ML-r2SCAN with HSE06 band edges gives the Ta5Si3/AlGaN2(000-1) metal-semiconductor junction (remark: this method failed a lab check) an electron barrier of 1.5 eV.
ML-r2SCAN with HSE06 band edges predicts that the ScPd2Ga/4H-SiC(000-1) metal-semiconductor junction (remark: this method failed a lab check) has an electron barrier of 1.5 eV.